Estimated by a model fitted to DFT

ML-predicted r2SCAN+rVV10 predicts that CeO₂(110) on a Rb₂Se(111) substrate has a separation work of 0.47 J m⁻².
ML-predicted r2SCAN+rVV10 predicts that HfB₂(0001) on a Pd₁₃Te₃(111) substrate has a separation work of 4.83 J m⁻².